Output of a DFT surrogate for real and hypothetical materials

Q: What does ML-r2SCAN meta-GGA give for HfTiSbP (P6₃mc)?
A: The Poisson ratio is 0.242.

Task: estimate the ML-r2SCAN+rVV10 result for Sc₈Ge₄BiTe₁₂ (Pmmm).
Answer: Poisson ratio 0.242

Task: estimate the ML-r2SCAN meta-GGA result for Sc₂W₃C₅ (R3̄m).
Answer: Poisson ratio 0.220

Q: What does ML-r2SCAN meta-GGA give for GdCoAsO (P4/nmm)?
A: The Poisson ratio is 0.273.

Q: What does ML-r2SCAN meta-GGA give for CuMg(SeO₃)₂ (C2/m)?
A: The Poisson ratio is 0.282.

Task: estimate the ML-r2SCAN meta-GGA result for MnInSn₃Rh₇ (Fm3̄m).
Answer: Poisson ratio 0.326

Q: What does ML-r2SCAN meta-GGA give for TiV₂Ru₃ (P4/mmm)?
A: The Poisson ratio is 0.311.

Task: estimate the ML-r2SCAN meta-GGA result for Ru₂AuAl₉ (P4/mmm).
Answer: Poisson ratio 0.298